# A fitted model's guesses for materials that may not exist (not calculations)

crystal & space group & method & average elastic wave velocity v$_m$ [km/s] \\
\hline
SrMgAsF & P4/nmm & ML-r²SCAN & 3.10 \\
tetragonal Ag$_2$InTlTe$_4$ & I-4 & ML-r²SCAN & 1.59 \\
Bi10Te3 & R-3m & ML-r2SCAN+rVV10 & 1.65 \\
monoclinic Sr$_2$CoO$_3$Br & P2$_1$/m & ML-r2SCAN+U & 2.86 \\
GaIrCl6 & C2/c & ML-r²SCAN & 1.78 \\
Lu14VPd16Pt4 & Amm2 & ML-r²SCAN & 2.08 \\
hexagonal Y$_2$CoAl$_3$ & P6$_3$/mmc & ML-r²SCAN & 4.14 \\
rhombohedral ZrNb$_{18}$NiSb$_2$C$_2$ & R3 & ML-r²SCAN & 3.33 \\